Formula  Functional  Interfacial energy [J/m²]
TiPt8 on Ge(111)  ML-DFT (r2SCAN)  -0.43
film of CrB2 on InAlP2 (001)  ML-DFT (r2SCAN)  1.61